Rough figures, taken from calculations and perturbed at random.

Evaluating the hole barrier from Sr₃Sn₂O₇ into NaCl for Cmcm Sr3Sn2O7(100) on Fm-3m NaCl(100) with approximate r2SCAN+rVV10 with HSE06 band edges gives about 1.15 eV.
The approximate HSE06 number for the energy barrier for migration along [0 0 1] of interstitial sodium (Naᵢ) diffusion in germania (GeO₂) (P3₁21, α-quartz, 1+ charge state) (remark: 1 of the search's elastic bands or relaxations gave no result, which could hide a lower path) is about 0.0 eV.
Approximate HSE06 puts the metastable ε(2+/+) − Ev for O on C's site next to P on C's site in 4H-SiC (P63mc) at 1.1 eV.
The entry for an oxygen–niobium defect pair (Oᵢ–Nb_{Hf}) in m-hafnia (remark: the host may rearrange around Nb_Hf–O_i(-3)) records the approximate r2SCAN Eb for Nb_{Hf} (q = -1) + Oᵢ (q = -2) → (Nb_{Hf}–Oᵢ) (q = -3) (energy released on pairing) as about -0.07 eV.
With exchange and correlation described by approximate r2SCAN+rVV10, the unrelaxed separation energy per unit area for the As(0001)/monolayer PtSe₂ contact is about 0.5 J/m^2.
In the approximate r2SCAN (VASP, on a learned potential's structure, coarse mesh) description of W Σ3(111) GB + H (interstitial, site 1), the segregation energy normalised per defect is -1.08 eV.
The predicted hole barrier from Si₀.₄₀₆₂₅Ge₀.₅₉₃₇₅ into Si₀.₂₈₁₂₅Ge₀.₇₁₈₇₅ for Si₁₋ₓGeₓ (x = 0.59375)/Si₁₋ₓGeₓ (x = 0.71875) (substrate: Si₀.₂₅Ge₀.₇₅(001)), using approximate HSE06+SOC, is -0.10 eV.
In the approximate r2SCAN+rVV10 description of C2221 BaNb2O6(021) on Fd-3m Si(100), the W_sep is 1.06 J/m^2.
Modelling HgₓZn₁₋ₓS (x = 0.4375)/HgₓZn₁₋ₓS (x = 0.3125) (substrate: ZnSe(001)) with approximate HSE06+SOC, one finds that the electron barrier from Hg₀.₄₃₇₅Zn₀.₅₆₂₅S into Hg₀.₃₁₂₅Zn₀.₆₈₇₅S is 0.2 eV.
Modelling a tin–copper defect pair (Sn_{Ga}–Cu_{Ga}) in gallium arsenide (GaAs) with approximate r2SCAN, one finds that the acceptor ionization energy (0/−) is -0.30 eV.
In the approximate r2SCAN+rVV10 with HSE06 band edges description of TeO₂(100) [P4₁2₁2] with a ZrCl₂(0001) [R3m] overlayer, the electron barrier from TeO₂ into ZrCl₂ is -1.29 eV.
Within approximate HSE06, the Eb for neutral defects (energy released on pairing) for an antimony–niobium defect pair (Sb_{Sn}–Nb_{Sn}) in rutile tin dioxide (P4₂/mnm) comes to 0.1 eV.
System: a HfNI/ZrS₃ heterobilayer; functional: approximate r2SCAN+rVV10 with HSE06 band edges; electron barrier from ZrS₃ into HfNI: about 0.64 eV.
Within the approximate r2SCAN approximation, the shift in band alignment of Si₀.₅Ge₀.₅ with respect to silicon for Pb in place of Ge or Si at the interface of Si0.5Ge0.5 on Si(111) (0.65×10¹⁴ per cm²) (remark: the alloy is an ordered stand-in) takes the value about -0.01 eV.
Within approximate r2SCAN (VASP, unrelaxed), the electron injection barrier shift for the B dopant occupying Si site 2 in layer 3 of an amorphous Ti₀.₆₂(Si,Ge)0.38 contact to Si₀.₅Ge₀.₅ (2 Ge and 2 Si nearest neighbors, sample 1) comes to about 0.50 eV.
Turning to a Cr₂AlC(0001) [P6₃/mmc] contact to BaMg₂P₂(0001) [P3̄m1] (remark: this method failed a lab check: a barrier's change between two metals on one substrate), the approximate r2SCAN+rVV10 with HSE06 band edges Schottky barrier Φp amounts to about 1.57 eV.
